Surrogate-model predictions

compound	theory	remark	result
cubic RuAl (110)/perovskite SrBiO3 (010) interface	ML-estimated r2SCAN+rVV10	this method failed a lab check: work of separation	work per unit area to separate the interface into two free surfaces 2.95 J/m^2
Fm-3m BaSe(100) on I4/mmm SrO2(001)	ML-estimated r2SCAN+rVV10	-	work per unit area to separate the interface into two free surfaces 0.46 J/m^2
C2/m Ni3Sn4(20-1) on P-4m2 AlInP2(100) [zincblende (110)]	ML-estimated r2SCAN+rVV10	this method failed a lab check: work of separation	work per unit area to separate the interface into two free surfaces 1.42 J/m^2
tetragonal TiAl (110)/tetragonal MgF2 (110) interface	ML-estimated r2SCAN+rVV10	this method failed a lab check: work of separation	work per unit area to separate the interface into two free surfaces 0.64 J/m^2
tetragonal SrS2 (100)/rhombohedral KPrO2 (10-14) interface	ML-estimated r2SCAN+rVV10	-	work per unit area to separate the interface into two free surfaces 0.58 J/m^2
P4/mmm NbRu(101) on P63/mmc Ti3Al(10-10)	ML-estimated r2SCAN+rVV10	-	work per unit area to separate the interface into two free surfaces 4.36 J/m^2
P6/mmm NbB2(10-11) on P-3m1 CaZn2As2(10-11)	ML-estimated r2SCAN+rVV10	this method failed a lab check: work of separation	work per unit area to separate the interface into two free surfaces 1.05 J/m^2
hexagonal Co (0001)/hexagonal VB2 (10-12) interface	ML-estimated r2SCAN+rVV10	-	work per unit area to separate the interface into two free surfaces 4.26 J/m^2
Fe (110) in contact with C (110) (diamond structure)	ML-estimated r2SCAN+rVV10	this method failed its lab check	reversible work per unit area to separate the interface into two free surfaces 5.06 J/m^2
rhombohedral KErTe2 (10-14)/tetragonal CuGaSe2 (110) interface	ML-estimated r2SCAN+rVV10	-	work per unit area to separate the interface into two free surfaces 0.41 J/m^2
β-ZrMo2O8 (001)/tetragonal CuGaSe2 (110) interface	ML-estimated r2SCAN+rVV10	-	work per unit area to separate the interface into two free surfaces 0.52 J/m^2
fcc Rh (110)/monoclinic TaSb2 (001) interface	ML-estimated r2SCAN+rVV10	-	work per unit area to separate the interface into two free surfaces 4.93 J/m^2